ML estimates for possibly hypothetical materials

ML-r2SCAN+rVV10 predicts that Bi$_2$SbAs$_3$ in Pmmn, orthorhombic has an interband ε2 (1 eV) of 104.
ML-DFT (r2SCAN) gives Ba$_2$Rh$_3$PdSb$_4$ in P$\bar{4}$m2, tetragonal an interband ε2 (1 eV) of 27.4.
ML-DFT (r2SCAN) predicts that AgSc$_2$S$_4$ in Fd$\bar{3}$m, cubic has an interband ε2 (1 eV) of 4.96.
ML-r2SCAN+rVV10 gives In$_3$P in R$\bar{3}$m, rhombohedral an interband ε2 (1 eV) of 38.7.
ML-r2SCAN+rVV10 predicts that InSnSe in P3m1 has an interband ε2 (1 eV) of 4.15.
ML-DFT (r2SCAN) predicts that Ta$_2$Ru$_3$Ge in P4/mmm, tetragonal has an interband ε2 (1 eV) of 21.2.
ML-DFT (r2SCAN) gives PdFe$_2$B$_2$ in Cmc2$_1$, orthorhombic an interband ε2 (1 eV) of 38.8.
ML-DFT (r2SCAN) predicts that NbPdPt$_6$ in Fmmm, orthorhombic has an interband ε2 (1 eV) of 64.